{"formula": "monoclinic La6BiSb2As3", "sg": "No. 12", "xc": "ML-r²SCAN+rVV10", "volume per atom [Å3/atom]": 32.4}
{"formula": "triclinic TiFeAuZn", "sg": "No. 2", "xc": "ML-r²SCAN", "largest spin magnetic moment in an atom-centered sphere [Bohr magnetons]": 2.38}